This document contains no calculations or measurements, only machine-learned estimates of what each named method would give. Some random noise has been added.

For the bulk-to-interface segregation energy of the amorphous Sc0.8Y0.2O1.5/Si(001) heterointerface hosting S substituting for Si (remark: an idealized interface; a learned potential made the glass), ML-estimated r2SCAN yields -1.28 eV.
When an extra F atom between lattice sites placed at the Nb3Rh-on-Si(001) interface (remark: an idealized interface) is treated with ML-estimated r2SCAN, the segregation energy is -1.2 eV.
For the binding energy for crystalline InGaZnO4, with Ga and Zn ordered in rows with Mn substituting for In sitting right next to a vacant O site (remark: all defects neutral), the ML-estimated HSE06 value is 0.1 eV.
For a system consisting of silicon with Pd on a host lattice site sitting right next to one F atom in an interstitial position, the ML-estimated HSE06 neutral-state binding energy is about 1.2 eV.
With the ML-estimated HSE06 functional, the pairwise binding energy for P on the O sublattice and interstitial Zn on neighbouring sites in SrTiO3 (remark: all defects neutral) works out to 3.24 eV.
Estimated attachment energy (one extra neutral interstitial joining a neutral cluster, positive if bound) for Cl at an interstitial site trapped by the vacancy-centred In2V cluster in germanium (ML-estimated HSE06): 2.9 eV.
Going by ML-estimated HSE06, the binding energy for a defect pair in Ge with interstitial Zn next to the Au_i defect (remark: all defects neutral) should be 1.3 eV.
Question: For one Co atom in an interstitial position placed at the NiSi2-on-SiGe(001) interface (remark: an idealized interface), what is the segregation energy (dopant energy at the best interface site minus that inside the semiconductor) in ML-estimated r2SCAN? Answer: -2.0 eV.
Evaluating the neutral-state binding energy for a pair of adjacent defects in Si3N4 comprising Zn at a site normally held by Si and B substituting for Si with ML-estimated HSE06 gives 1.1 eV.
For reference, the ML-estimated HSE06 binding energy for the Zn_Si substitutional defect in the first coordination shell of Mn occupying one Ge site in SiGe, ordered as zinc blende (the real alloy is random) (remark: all defects neutral) is 0.45 eV.
The solute segregation energy (energy with the dopant at its preferred interface site less that with it in the semiconductor) obtained with ML-estimated r2SCAN for one Li atom in an interstitial position at the interface of Si(111) with an overlayer of Gd5Si3 (remark: an idealized interface) is 0.0 eV.
In this work, the interfacial work of separation for Ag(111)/ε-TaN-type TaN(10-11) with 1.1e15 atoms/cm² of Ti between film and substrate (remark: this method has passed no lab check, and failed one on pairs that react) at the ML-estimated r2SCAN+rVV10 level is about 3.2 J/m2.
For the Fe_i defect adjacent to the Be-on-Si substitution in SiGe, we find the ML-estimated HSE06 binding energy (separated minus paired, all defects neutral) to be 2.27 eV.
We report the ML-estimated HSE06 binding energy (energy released when two neutral defects form a neutral pair) for a single Cl atom replacing P as a nearest neighbour of Te at a site normally held by P in zinc-blende InP as about -0.1 eV.
